compound, symmetry, system, method, remark, result
CeHf₇O₁₆, "P1, triclinic", -, ML-DFT-r2SCAN, -, optical permittivity ε_opt 5.03
Nb₃UPu₂Se₆, "I-42m, tetragonal", -, ML-DFT-HSE06, -, estimated band-gap energy 0.00 eV
Ti13H9N3Cu6Ta4, P-1, -, ML-r2SCAN+rVV10, -, estimated band-gap energy 0.00 eV
Rh2Ge on CdS(000-1), -, -, ML-DFT-r2SCAN, -, γ_int 0.96 J m⁻²
BaCdV₂O₇, "Pnma, orthorhombic", "Cd vacancy hopping, ion charge: 2, path: the easiest", ML-r2SCAN on a learned potential's paths, -, Em 1.23 eV
LuAl₃O₆, "P4/nmm, tetragonal", -, ML-DFT-r2SCAN, -, me* 0.45 m0
KI3O8, Imm2, -, ML-DFT-r2SCAN, -, optical permittivity ε_opt 3.75
RuSe₂ (100)/CoF₂ (100) interface, -, -, ML-r2SCAN+rVV10, this method failed a lab check, work of separation 0.97 J m⁻²
Y₂Cr₃AsP₂ (010), "C2/m, monoclinic", -, ML-DFT-r2SCAN, -, electron work function 3.69 eV
Sr₂BeAs₂, "Pm, monoclinic", -, ML-DFT-r2SCAN, -, static k value 14.8
Ni3Ga4, C2/m, "Ni migration by the vacancy mechanism, path: the easiest", ML-r2SCAN on a learned potential's paths, -, Em 1.24 eV
amorphous As₂₆Ge₅Te₆₂S₇, -, -, ML-r2SCAN+rVV10, a learned potential made the glass, formation energy E_f 0.09 eV/atom